fluorite-structured BaF2(111) covered by Pt3Sn(111) | ML-r2SCAN+rVV10 with HSE06 band edges | barrier height ΦBn: 4.02 eV
orthorhombic perovskite-structured YAlO3(010) covered by Cu3Au(111) | ML-r2SCAN+rVV10 with HSE06 band edges | barrier height ΦBn: 4.21 eV
rock salt-structured NaF(110) covered by CuAu(101) | ML-r2SCAN+rVV10 with HSE06 band edges | barrier height ΦBn: 3.90 eV
rutile-structured MgF2(110) covered by Zn(0001) | ML-r2SCAN+rVV10 with HSE06 band edges | barrier height ΦBn: 2.41 eV
orthorhombic perovskite-structured LaGaO3(010) covered by Na(110) | ML-r2SCAN+rVV10 with HSE06 band edges | barrier height ΦBn: 2.03 eV
rhombohedral perovskite-structured LaAlO3(11−20) covered by Fe(110) | ML-r2SCAN+rVV10 with HSE06 band edges | barrier height ΦBn: 1.36 eV
X1 oxyorthosilicate-structured La2SiO5(100) covered by CuZn(110) | ML-r2SCAN+rVV10 with HSE06 band edges | barrier height ΦBn: 2.75 eV
γ-LiAlO2-structured LiAlO2(100) covered by Pt(111) | ML-r2SCAN+rVV10 with HSE06 band edges | barrier height ΦBn: 3.26 eV
baryte-structured BaSO4(001) covered by Re(0001) | ML-r2SCAN+rVV10 with HSE06 band edges | barrier height ΦBn: 3.84 eV
zircon-structured YPO4(100) covered by TiAl(101) | ML-r2SCAN+rVV10 with HSE06 band edges | barrier height ΦBn: 3.06 eV
rock salt-structured KBr(110) covered by Pd(001) | ML-r2SCAN+rVV10 with HSE06 band edges | barrier height ΦBn: 2.36 eV
spinel-structured MgAl2O4(001) covered by CuPd(110) | ML-r2SCAN+rVV10 with HSE06 band edges | barrier height ΦBn: 3.58 eV
fluorite-structured SrF2(111) covered by In(101) | ML-r2SCAN+rVV10 with HSE06 band edges | barrier height ΦBn: 3.13 eV
β-NaFeO2-structured LiGaO2(100) covered by NiAl(110) | ML-r2SCAN+rVV10 with HSE06 band edges | barrier height ΦBn: 1.42 eV
rutile-structured SnO2(101) covered by Nb(110) | ML-r2SCAN+rVV10 with HSE06 band edges | barrier height ΦBn: -0.33 eV
orthorhombic perovskite-structured LaGaO3(120) covered by Cd(0001) | ML-r2SCAN+rVV10 with HSE06 band edges | barrier height ΦBn: 2.04 eV
Zr-terminated orthorhombic perovskite-structured SrZrO3(101) covered by CuAu(101) | ML-r2SCAN+rVV10 with HSE06 band edges | barrier height ΦBn: 2.29 eV
B-type pentoxide-structured Nb2O5(111) covered by Pd(001) | ML-r2SCAN+rVV10 with HSE06 band edges | barrier height ΦBn: 0.92 eV
C(111) (diamond type) covered by TiAl(101) | ML-r2SCAN+rVV10 with HSE06 band edges | barrier height ΦBn: 3.94 eV
scheelite-structured LiYF4(112) covered by Cu3Au(111) | ML-r2SCAN+rVV10 with HSE06 band edges | barrier height ΦBn: 4.36 eV
HfO2(−111) (baddeleyite type) covered by Pd(111) | ML-r2SCAN+rVV10 with HSE06 band edges | barrier height ΦBn: 2.62 eV
Ga2O3(100) (β-gallia type) covered by Ni(111) | ML-r2SCAN+rVV10 with HSE06 band edges | barrier height ΦBn: 0.59 eV
Pd(001) on AlPO4(10−12) (berlinite structure) | ML-r2SCAN+rVV10 with HSE06 band edges | barrier height ΦBn: 3.34 eV
Cd(0001) on AlN(11−20) (wurtzite structure) | ML-r2SCAN+rVV10 with HSE06 band edges | barrier height ΦBn: 2.71 eV
K-terminated cubic perovskite-structured KMgF3(001) covered by Au(001) | ML-r2SCAN+rVV10 with HSE06 band edges | barrier height ΦBn: 5.96 eV
β-NaFeO2-structured MgSiN2(100) covered by Ti(0001) | ML-r2SCAN+rVV10 with HSE06 band edges | barrier height ΦBn: 2.42 eV
Sn(100) on ZrO2(111) (baddeleyite structure) | ML-r2SCAN+rVV10 with HSE06 band edges | barrier height ΦBn: 1.23 eV
orthorhombic perovskite-structured NaTaO3(120) covered by Ni(001) | ML-r2SCAN+rVV10 with HSE06 band edges | barrier height ΦBn: 0.36 eV
sinoite-structured Si2N2O(010) covered by Nb(110) | ML-r2SCAN+rVV10 with HSE06 band edges | barrier height ΦBn: 3.69 eV
rutile-structured ZnF2(110) covered by RuAl(110) | ML-r2SCAN+rVV10 with HSE06 band edges | barrier height ΦBn: 1.46 eV
wurtzite-structured AlN(11−20) covered by Li(110) | ML-r2SCAN+rVV10 with HSE06 band edges | barrier height ΦBn: 2.41 eV
zircon-structured ZrSiO4(101) covered by Cd(0001) | ML-r2SCAN+rVV10 with HSE06 band edges | barrier height ΦBn: 2.61 eV